Machine-learning estimates for possibly hypothetical materials:

Calculations on the point defect $\mathrm{V_{O}}$ in Fe$_4$B$_6$O$_{15}$ (R3) with ML-r2SCAN with HSE06 band edges (remark: further charges may be stable) yield an ε(0/+) − E$_v$ of 2.8 eV.
Calculations on the point defect $\mathrm{Sn_{In}}$ in spinel magnesium thioindate with ML-DD-RSH-CAM (remark: further charges may be stable) yield an ε(0/+) − E$_v$ of 2.4 eV.
Calculations on the point defect $\mathrm{Cl_{O}}$ in magnesium metaphosphate (MgP$_2$O$_6$) (C2/c) with ML-r2SCAN with HSE06 band edges (remark: further charges may be stable) yield an ε(0/+) − E$_v$ of 4.7 eV.
With ML-DD-RSH-CAM, we obtain for the point defect $\mathrm{W_{Nb}}$ in Cu$_3$NbTe$_4$ (P-43m) (remark: further charges may be stable) an ε(0/+) − E$_v$ of 1.0 eV.
Calculations on the point defect $\mathrm{N_{In}}$ in Ca$_3$In$_2$N$_4$ (C2/c) with ML-HSE06 hybrid DFT (remark: further charges may be stable) yield an ε(0/+) − E$_v$ of 1.1 eV.
With ML-HSE06 hybrid DFT, we obtain for the point defect $\mathrm{Te_{Zn}}$ in MnZnTe$_2$ (I-42d) (remark: further charges may be stable) an ε(0/+) − E$_v$ of 0.5 eV.
Calculations on the point defect $\mathrm{Al_{i}}$ in ordered Ga$_{0.25}$Al$_{0.75}$Sb (P-43m) with ML-r2SCAN with HSE06 band edges (remark: further charges may be stable) yield an ε(0/+) − E$_v$ of 1.1 eV.
Calculations on the point defect $\mathrm{N_{P}}$ in BaP$_8$ (P-1) with ML-r2SCAN with HSE06 band edges (remark: further charges may be stable) yield an ε(0/+) − E$_v$ of 0.1 eV.